Estimated by a model fitted to DFT

cubic rubidium oxide (111) with a cubic ZrIr3(111) overlayer by ML-r2SCAN+rVV10 (remark: this method failed a lab check: work of separation) => work of separation 0.65 J/m²
Re(0001) on PtSi(111) (MnP structure) by ML-r2SCAN+rVV10 (remark: this method has passed no lab check, and failed one on pairs that react) => work of separation 3.51 J/m²
Fm-3m HfN(100) on Pbcn Mo2C(010) by ML-r2SCAN+rVV10 => work of separation 3.43 J/m²
Cu(001) on Ru-ended RuSi(111) (caesium chloride structure) by ML-r2SCAN+rVV10 (remark: this method has passed no lab check, and failed one on pairs that react) => work of separation 3.19 J/m²
rhombohedral cadmium chloride (0001) with an AuCu3-type TmIn3(111) overlayer by ML-r2SCAN+rVV10 (remark: this method failed a lab check: work of separation) => work of separation 0.42 J/m²
δ-Ni2Si(101) with a hexagonal molybdenum monocarbide (11-20) overlayer by ML-r2SCAN+rVV10 => work of separation 4.03 J/m²
Pm-3m HoTl(100) on P4/nmm ZrSiS(001) by ML-r2SCAN+rVV10 => work of separation 1.89 J/m²
tetragonal tin dioxide (101) with a rhombohedral lithium cobalt oxide (10-14) overlayer by ML-r2SCAN+rVV10 => work of separation 1.51 J/m²
Fm-3m HoTe(100) on Pm-3n Nb3Pt(110) by ML-r2SCAN+rVV10 => work of separation 2.39 J/m²
cubic HoTl(100) with a CsCl-type NdZn(110) overlayer by ML-r2SCAN+rVV10 => work of separation 2.34 J/m²
orthorhombic titanium monosilicide (110) with a hexagonal tungsten diboride (0001) overlayer by ML-r2SCAN+rVV10 => work of separation 4.28 J/m²
hexagonal aluminum nitride (10-10) with a tetragonal rubidium tetrafluoroaluminate (001) overlayer by ML-r2SCAN+rVV10 => work of separation 0.27 J/m²
L21 Co2MnGe(110) with a Cu3Au-type PaIr3(111) overlayer by ML-r2SCAN+rVV10 => work of separation 4.24 J/m²
hexagonal molybdenum diselenide (0001) with a hexagonal BaAg5(0001) overlayer by ML-r2SCAN+rVV10 (remark: this method failed a lab check: work of separation) => work of separation 0.83 J/m²
R-3m SrCeN2(10-14) on C2221 Y3TaO7(010) by ML-r2SCAN+rVV10 => work of separation 1.19 J/m²
Fd-3m YNi2(100) on Pnma TlAgTe(100) by ML-r2SCAN+rVV10 (remark: this method failed a lab check: work of separation) => work of separation 1.87 J/m²